At the ML-r²SCAN level, CuMo₂O₇ (P2/c, no. 13) shows an estimated min. direct gap of 1.39 eV.

At the ML-HSE level, K₂SnBr₄ (P4/mmm, no. 123) shows an estimated min. direct gap of 2.24 eV.

At the ML-HSE level, CsRuH₂Br₈ (C2/m, no. 12) shows an estimated min. direct gap of 1.10 eV.

According to ML-HSE, CuAg₃P₂Se₂ (Cmm2, no. 35) has an estimated min. direct gap of 1.17 eV.

At the ML-HSE level, Ra₂AsF₆ (Cmce, no. 64) shows an estimated min. direct gap of 2.61 eV.

At the ML-r²SCAN+U level, Ca3Co2Si4O14 (C2/c) shows an estimated min. direct gap of 1.73 eV.

According to ML-HSE, VCr₂Co₃(PO₄)₆ (P1, no. 1) has an estimated min. direct gap of 1.44 eV.

According to ML-r²SCAN+rVV10, Ca₂SnSe₄ (Cmmm, no. 65) has an estimated min. direct gap of 0.77 eV.

At the ML-HSE level, Cs4Zn3CdF12 (R-3m) shows an estimated min. direct gap of 6.50 eV.

At the ML-r²SCAN+rVV10 level, Na₂SnGeCl₃Br₃ (P2₁/m, no. 11) shows an estimated min. direct gap of 3.20 eV.

According to ML-r²SCAN, NdSc(BO₃)₂ (R3̄, no. 148) (remark: 4f levels left out) has an estimated min. direct gap of 5.29 eV.

According to ML-HSE, C₁₄H₁₆AgI₈O₁₀ (P1̄, no. 2) has an estimated min. direct gap of 1.66 eV.

At the ML-r²SCAN level, CaSbAsO₆ (P3̄1c, no. 163) shows an estimated min. direct gap of 4.09 eV.

According to ML-r²SCAN+rVV10, NH₄InBr₄ (I4₁/a, no. 88) has an estimated min. direct gap of 3.38 eV.

At the ML-HSE level, Na₄Ga₃Ge₃O₁₂Br (Pm, no. 6) shows an estimated min. direct gap of 4.76 eV.

According to ML-HSE, Sc2TeS2 (P-3m1) has an estimated min. direct gap of 2.15 eV.

According to ML-r²SCAN, GaNb₃N₆ (P1, no. 1) has an estimated min. direct gap of 1.38 eV.

At the ML-HSE level, Lu6Al4Te5O10 (Amm2) shows an estimated min. direct gap of 1.93 eV.

According to ML-HSE, RbKF₂ (P4/nmm, no. 129) has an estimated min. direct gap of 7.77 eV.

At the ML-r²SCAN+U level, Na6Mg3Mn3Mo2O18 (P2/m) shows an estimated min. direct gap of 1.57 eV.

At the ML-r²SCAN+U level, Mn2PtBr8 (C2/m) shows an estimated min. direct gap of 1.49 eV.

According to ML-HSE, Cs₂Mg₁₇Te₁₈ (P4̄m2, no. 115) has an estimated min. direct gap of 2.72 eV.

According to ML-r²SCAN+U, MoCu₃Hf₄O₁₂ (Im3̄, no. 204) has an estimated min. direct gap of 1.23 eV.

At the ML-r²SCAN+U level, Tl₂AcPu₃O₁₂ (C2/m, no. 12) shows an estimated min. direct gap of 1.26 eV.

At the ML-r²SCAN+U+rVV10 level, (NH4)2Cr(NH3)Ba5 (Pnma) shows an estimated min. direct gap of 1.34 eV.

According to ML-HSE, Rb₆SeI₄ (R3̄c, no. 167) has an estimated min. direct gap of 2.95 eV.

According to ML-HSE, La₆ReO₁₂ (R3̄, no. 148) has an estimated min. direct gap of 1.83 eV.

At the ML-HSE level, FrYb₂I₅ (Cmcm, no. 63) shows an estimated min. direct gap of 2.93 eV.

According to ML-r²SCAN+rVV10, BaTaNbSe₄S₂ (C2, no. 5) has an estimated min. direct gap of 0.98 eV.

According to ML-HSE, O₁₀H₁₂Br₄CuN₂ (Cmcm, no. 63) has an estimated min. direct gap of 3.62 eV.

According to ML-r²SCAN+U, Zn₂Ti₃O₈ (P6₃mc, no. 186) has an estimated min. direct gap of 2.97 eV.

At the ML-r²SCAN+U+rVV10 level, Rb₃PuNiCl₉ (I4/mmm, no. 139) shows an estimated min. direct gap of 1.32 eV.